Approximate values from a learned model for known or invented materials.

Compound & Space group & System & Theory & Remark & Result \\
\hline
Cs$_2$CrO$_4$ (cesium chromate) & #62 & (001)-oriented surface, from the bulk band edges & ML-DFT (r2SCAN) & - & ionization potential 5.58 eV \\
TlAu$_2$GeSeS$_3$ & #1 & - & ML-hybrid DFT (HSE06) & - & electronic permittivity 6.78 \\
2L-MgCu$_3$Sb$_2$(OH)$_6$ & - & - & ML-r2SCAN+rVV10 & this method failed a lab check & work of separation 0.588 J/m² \\
Si$_3$O$_4$ & #14 & neutral missing Si atom ($\mathrm{v_{Si}}$), Si-rich conditions & ML-r2SCAN+rVV10 & - & formation energy 3.92 eV \\
Rb2GaAlSn4 & C2 & Rb migration by the vacancy mechanism, path: the easiest & ML-r2SCAN on a learned potential's paths & - & migration barrier 0.52 eV \\
Ta$_2$Se/single-layer WSi$_2$N$_4$ & - & - & ML-r2SCAN+rVV10 & - & unrelaxed work of separation 0.35 J/m² \\
Si3B3O9Sb & P-1 & - & ML-DFT (r2SCAN) & - & shear modulus 14.1 GPa \\
wurtz-stannite Ag$_2$CdGeS$_4$ & - & - & ML-r2SCAN+rVV10 & - & estimated band gap 1.05 eV \\
interface between CoAl (110) and layered boron nitride-structured BN (0001) & - & - & ML-r2SCAN+rVV10 with HSE06 band edges & - & electron barrier 3.72 eV \\
ZrW2O8 & C2/m & - & ML-hybrid DFT (HSE06) & - & electronic permittivity 3.67 \\
SrLu$_2$O$_4$ (strontium lutetium oxide) & #62 & - & ML-DFT (r2SCAN) & - & mean lattice thermal conductivity with one isotope of each element at 300 K by the Boltzmann equation in r2SCAN 6.0 W/(m K) \\
intermetallic Sr$_3$Ca$_3$RhPd$_2$ & #189 & (10$\bar{1}$0)-oriented surface & ML-r2SCAN+rVV10 & - & work function 2.55 eV \\
La16Ir7Rh & P3m1 & - & ML-DFT (r2SCAN) & - & plasma energy in r2SCAN 1.83 eV \\
Ti$_2$Au$_2$AsTe & #99 & (001)-oriented surface & ML-DFT (r2SCAN) & - & surface energy 0.44 J/m2 \\
Sn$_3$PS$_4$F$_3$ & #146 & - & ML-DFT (r2SCAN) & - & estimated band gap 2.86 eV \\
Sc$_2$Pt/ZnO (0001) contact & - & - & ML-r2SCAN with HSE06 band edges & this method failed a lab check & electron barrier -0.40 eV \\
Na$_2$RaCoV$_2$O$_8$ & #147 & - & ML-r2SCAN+U & - & hole mass 5.4 m_e \\
yttrium palladium germanide YPdGe & #5 & - & ML-DFT (r2SCAN) & - & resistivity at 300 K 92 μΩ cm \\
BaLa3Cu9As3S7 & P3m1 & - & ML-r2SCAN+rVV10 & - & shear modulus 33.7 GPa \\
Sc2TiN3 & I4/mmm & - & ML-DFT (r2SCAN) & - & estimated band gap 0.00 eV \\
Ba$_2$TiO$_2$S$_2$ & #11 & - & ML-DFT (r2SCAN) & - & estimated band gap 3.19 eV \\
Zn$_2$V$_2$O$_7$ (zinc pyrovanadate) & #14 & antisite Zn on the vanadium sublattice ($\mathrm{Zn_{V}}$) & ML-hybrid DFT (HSE06) & further charges may be stable & transition level above valence band (+1/0) 1.73 eV \\
barium tin titanium oxide Ba$_8$SnTi$_7$O$_{24}$ & #47 & - & ML-hybrid DFT (HSE06) & - & electronic permittivity 5.04 \\
KNaLaSbO$_5$ & #129 & absolute temperature 300 K & ML-DFT (r2SCAN) & - & isotopically pure lattice thermal conductivity 2.52 W/(m K) \\
InBi$_3$Se$_2$S$_7$ & #9 & - & ML-r2SCAN+rVV10 & - & formation energy -0.39 eV/atom \\
Mg$_3$TeS$_2$ & #43 & - & ML-r2SCAN and r2SCAN+rVV10 & - & electronic permittivity 4.34 \\
Mn12Al3In12Pd4Pb & Im-3m & neutral In vacancy, In-rich & ML-DFT (r2SCAN) & - & formation energy 1.21 eV \\
sodium iridium oxide NaIr$_2$O$_6$ & #162 & - & ML-DFT (r2SCAN) & - & bulk modulus 68 GPa \\
ZrTe$_2$/single-layer PtTe$_2$ & - & - & ML-r2SCAN+rVV10 with HSE06 band edges & this method failed a lab check & electron barrier 0.88 eV \\
a-Al$_{0.8}$Zn$_{0.2}$O$_{1.4}$ on single-layer MoS$_2$ & - & - & ML-r2SCAN with hybrid band edges & a learned potential made the glass; this method failed a lab check & electron barrier 1.91 eV \\
Y3Mn2Pt6 & Pmmn & - & ML-r2SCAN, quasi-harmonic to first order & - & mean linear thermal expansion at 300 K by r2SCAN 10.6 10⁻⁶/K \\
Si0.03125Ge0.96875/AlP on InP(001) & - & - & ML-HSE06 + spin-orbit coupling & this method failed a lab check & hole barrier from the first layer into the second 1.33 eV \\